Machine-learning estimates for materials that may not exist (not calculations).

| Formula | Symmetry | Case | Theory | Remark | CBM depth below vacuum [eV] |
|---|---|---|---|---|---|
| Be2SnSiP4 | I-4 | (101) surface, from the bulk band edges | ML-HSE06 | - | 4.0 |
| K2PoO3(001) slab | C2/c | from the bulk band edges | ML-r2SCAN+rVV10 | - | 1.3 |
| CuV3O8(10-2) slab | P-1 | from the bulk band edges | ML-HSE06 | - | 5.8 |
| Sr5SeO4(010) slab | C2/m | from the bulk band edges | ML-r2SCAN+rVV10 | - | 0.8 |
| BaAg4S3(100) slab | Cmcm | from the bulk band edges | ML-r2SCAN | - | 4.2 |
| TiIrSb(110) slab | F-43m | from the bulk band edges | ML-HSE06 | - | 3.1 |
| AlTa2O6 | P42/mnm | (110) surface, from the bulk band edges | ML-HSE06 | - | 3.8 |
| CeS2 | R-3m | (0001) surface, from the bulk band edges | ML-r2SCAN+rVV10 | - | 6.0 |
| ZnIrF6 | R-3 | (0001) surface, from the bulk band edges | ML-r2SCAN | - | 7.8 |
| cupric phosphate (Cu3(PO4)2) | P2_1/c | (100) surface plane, from the bulk band edges | ML-HSE06 | - | 4.5 |
| calcia (CaO) | Fm-3m | (110) surface plane, from the bulk band edges | ML-HSE06 | - | -0.2 |
| monocalcium silicate (CaSiO3) | P-1 | (001) surface plane, from the bulk band edges | ML-r2SCAN | - | 1.0 |
| KNaMgO2(11-1) slab | C2/c | from the bulk band edges | ML-HSE06 | - | -0.3 |
| Al2AsP(112) slab | P-4m2 | from the bulk band edges | ML-r2SCAN | - | 4.1 |
| Cs2BrF(001) slab | P4/nmm | from the bulk band edges | ML-HSE06 | - | 0.4 |
| La2Ti4O11(001) slab | C2/c | from the bulk band edges | ML-HSE06 | - | 2.5 |
| La5FeBi3O16 | P-1 | (010) surface, from the bulk band edges | ML-HSE06 | - | 4.4 |
| K3Ho(AsO4)2(10-1) slab | P2_1/m | from the bulk band edges | ML-r2SCAN | 4f levels left out | 1.2 |
| RaAg2Ge4TeAs6Se12(001) slab | P-1 | from the bulk band edges | ML-HSE06 | - | 3.8 |
| Zn3Se2S(13-3) slab | Cc | from the bulk band edges | ML-HSE06 | - | 3.7 |
| Ba4OCl6 | P63mc | (10-10) surface, from the bulk band edges | ML-HSE06 | - | 0.9 |
| PbNd2PtO5(100) slab | P4/mbm | from the bulk band edges | ML-HSE06 | 4f levels left out | 1.5 |
| AgF | Fm-3m | (110) surface, from the bulk band edges | ML-r2SCAN | - | 5.7 |
| Ra3S4Br2(11-1) slab | C2/c | from the bulk band edges | ML-HSE06 | - | 1.9 |